README: all listed values are machine-learned estimates of what the stated method would give and should not be cited as calculations or measurements. Some random noise has been added.

Property: binding energy (positive if they attract) (between neutral defects); system: a vanadium interstitial neighboring a chlorine interstitial in A-La2O3; ML-estimated HSE06 value: 4.0 eV.
What does ML-estimated HSE06 give for the capture energy (drop in energy on adding one neutral interstitial to the neutral cluster) of an interstitial Zn atom added to the Sn3V cluster in Si-I? 2.54 eV.
Question: For the Ge vacancy paired with Cr in an interstitial position (V(Ge)–Crᵢ) in zincblende Si₀.₅Ge₀.₅ (ordered alloy structure), what is the pairing energy for neutral pair from neutral constituents (positive means attraction) in ML-estimated HSE06? Answer: 2.41 eV.
Within ML-estimated r2SCAN, the segregation energy (best interface site versus semiconductor bulk, negative values favour pile-up) for the La (fcc)/Si(001) heterointerface hosting an interstitial Al atom (remark: an idealized interface) comes to -3.00 eV.
For NiP (relaxed from COD 1537574) on Si(110) with an extra C atom between lattice sites at the interface (remark: an idealized interface), the ML-estimated r2SCAN solute segregation energy (energy with the dopant at its preferred interface site less that with it in the semiconductor) is -1.5 eV.
ML-estimated HSE06 | the complex formed when the Cu_i defect joins a dopant-vacancy complex of composition BiV in Ge | capture energy (drop in energy on adding one neutral interstitial to the neutral cluster) | 3.18 eV
ML-estimated r2SCAN predicts the relaxed separation work for the Tl(0001)/MoSi<sub>2</sub>(101) interface after the addition of 1.2e15 atoms/cm² of F (remark: not checked against measurements) to be 0.5 J/m^2.
Density functional theory with ML-estimated HSE06 puts the pairing energy (energy released on pairing) for neutral pair from neutral constituents for La on Ge's site next to interstitial Ta in zinc-blende SiGe (F-43m, an ordered alloy) at about 2.20 eV.
Going by ML-estimated HSE06, the binding energy of the complex (neutral pair from neutral constituents, positive if bound) for Be on Ge's site next to Se on O's site in rutile GeO2 (P42/mnm) should be 3.2 eV.
In ML-estimated HSE06, the binding energy E_b for neutral pair from neutral constituents (positive = bound) associated with a Ba-on-Ti substitution paired with interstitial Sc in rutile (O2Ti) is 4.53 eV.
For the segregation energy (dopant energy at the best interface site minus that inside the semiconductor) of the NiSi<sub>2</sub> (fluorite type)/Ge(111) interface with a single Mo interstitial (remark: an idealized interface), ML-estimated r2SCAN yields -4.0 eV.
